Machine-learning estimates, not calculations

Task: estimate the surrogate r²SCAN+rVV10 result for a film of copper(I) chloride (100) on cubic zinc sulfide (100).
Answer: ideal work of separation (W_sep) 1.7 J/m²